| Compound | Symmetry | Case | Method | Remark | Result |
|---|---|---|---|---|---|
| film of LuMg(100) (Pm-3m) on CuBSe<sub>2</sub>(110) (I-42d) | - | - | ML-r2SCAN+rVV10 with HSE06 band edges | this method failed a lab check | Schottky barrier to the conduction band 1.27 eV |
| Pt(001) on Ti-ended Ti2SC(0001) (211 MAX structure) | - | - | ML-r2SCAN+rVV10 | this method failed a lab check | work of separation W<sub>sep</sub> 6.10 J m⁻² |
| ordered Cs<sub>0.5</sub>K<sub>0.5</sub>TlMo<sub>2</sub>O<sub>8</sub> | P2<sub>1</sub>2<sub>1</sub>2<sub>1</sub> | - | ML-r2SCAN meta-GGA | - | B<sub>0</sub> 28.3 GPa |
| crystalline Ti<sub>3</sub>InN<sub>4</sub>/ZrO<sub>2</sub> stack, with 7 interfacial O atoms per nm² | - | - | ML-r2SCAN meta-GGA | a learned potential made the glass | work of adhesion W<sub>ad</sub> for rigid separation 4.37 J m⁻² |
| Sr<sub>2</sub>GaNiGe<sub>4</sub> | P3m1 | - | ML-r2SCAN meta-GGA | - | average linear thermal expansivity at T = 300 K 14.3 ppm/°C |
| Tl<sub>2</sub>SrTe<sub>2</sub> | P-3m1 | (10-11) facet | ML-r2SCAN+rVV10 | - | ionization energy 4.10 eV |
| amorphous Ta82Ge18 oxide | - | - | ML-r2SCAN with HSE06's shift | a learned potential made the glass; this method failed a lab check | predicted band gap energy by the Tauc method 4.77 eV |
| La13Y3Mn3Ga8Cu3 | P63mc | - | ML-r2SCAN meta-GGA | - | formation energy from the elements -0.40 eV atom⁻¹ |
| FeAl<sub>4</sub> | Im-3m | (110) facet | ML-r2SCAN meta-GGA | - | vacuum work function 4.11 eV |
| RbYIn<sub>2</sub>Po<sub>7</sub> | Pnnm | - | ML-r2SCAN+rVV10 | - | B<sub>0</sub> 23.2 GPa |
| Ba<sub>2</sub>(OH)<sub>2</sub>ICl | P3m1 | migration of the Ba vacancy, ion charge: 3, path: the easiest | ML-HSE06 on a learned potential's paths | - | E<sub>m</sub> 0.98 eV |
| Na2Si2O5 | I4/m | - | ML-r2SCAN meta-GGA | - | B<sub>0</sub> 50.8 GPa |
| P63/mmc MnAs(10-10) on F-43m GaP(100), fit 2 | - | - | ML-r2SCAN+rVV10 | this method failed a lab check | work of separation W<sub>sep</sub> 1.72 J m⁻² |
| AgCuSe | Cm | Ag migration by the interstitial mechanism, charge: 2, path: the easiest | ML-HSE06 on a learned potential's paths | - | E<sub>m</sub> 0.09 eV |
| ScGaS | P4/nmm | - | ML-r2SCAN meta-GGA | - | electron-phonon resistivity at 300 K 41.9 uOhm cm |
| VGe<sub>2</sub>/ZnO(0001) contact | - | - | ML-r2SCAN with HSE06 band edges | this method failed a lab check | Schottky barrier to the conduction band -0.52 eV |
| WSSe monolayer (S side down)/Al(100) interface | - | - | ML-r2SCAN+rVV10 | - | work of adhesion W<sub>adh</sub> for rigid separation 0.39 J m⁻² |
| ordered Mn<sub>3</sub>Ge<sub>0.5</sub>Si<sub>0.5</sub> | Amm2 | - | ML-r2SCAN, quasi-harmonic to first order | - | mean linear thermal expansion coefficient at 300 K from r2SCAN 14.9 ppm/°C |
| ordered Sn<sub>0.4</sub>Ge<sub>0.6</sub>F<sub>4</sub> | P-1 | - | ML-HSE06 hybrid DFT | - | high-frequency dielectric constant 2.13 |
| BiAlTe<sub>2</sub> | R3m | - | ML-HSE06 hybrid DFT | - | predicted band gap E<sub>g</sub> 0.13 eV |
| Zr<sub>4</sub>Co<sub>7</sub>Si<sub>6</sub> | P-31c | - | ML-r2SCAN meta-GGA | - | B<sub>0</sub> 189 GPa |
| XeF<sub>3</sub> | P2<sub>1</sub>/c | - | ML-r2SCAN+rVV10 | - | elastic shear modulus 8.2 GPa |
| ZnFeTeSe | R3m | at 300 kelvin | ML-r2SCAN+rVV10 | - | lattice contribution to thermal conductivity in the isotopically pure limit 10.4 W m-1 K-1 |
| Mn<sub>3</sub>AlC | R-3m | single Al ↔ Mn site swap, charge: 0 | ML-r2SCAN meta-GGA | - | energy required to interchange two atoms on nearby lattice sites 1.31 eV |
| Sr<sub>3</sub>IrAsH<sub>5</sub> | P-6 | - | ML-r2SCAN meta-GGA | - | elastic shear modulus 27.4 GPa |
| BaZnSbTe4 | P21/c | (010) surface | ML-r2SCAN meta-GGA | - | ionization energy 4.92 eV |
| film of Zr<sub>3</sub>Ge(100) (P4<sub>2</sub>/n) on GeTe(11-20) (R3m) | - | - | ML-r2SCAN+rVV10 with HSE06 band edges | this method failed a lab check | Schottky barrier to the conduction band 0.57 eV |
| CaAgPaS<sub>4</sub> | Imma | - | ML-r2SCAN+rVV10 | - | electron effective mass m* 7.0 m0 |
| BL InAlS<sub>3</sub> | - | - | ML-r2SCAN+rVV10 | this method failed a lab check | ideal work of separation 0.263 J m⁻² |
| BaMg<sub>2</sub>Zn<sub>2</sub>Sn<sub>2</sub>O<sub>9</sub> | I-4m2 | - | ML-r2SCAN meta-GGA | - | effective mass (holes) 2.68 m0 |
| Cu<sub>2</sub>IrO<sub>5</sub> | P-3m1 | - | ML-r2SCAN meta-GGA | - | predicted band gap E<sub>g</sub> 0.00 eV |
| Ni<sub>3</sub>Sn<sub>4</sub>(100) (C2/m)/ZnS(110) (F-43m) junction | - | - | ML-r2SCAN+rVV10 | this method failed a lab check | work of separation W<sub>sep</sub> 1.30 J m⁻² |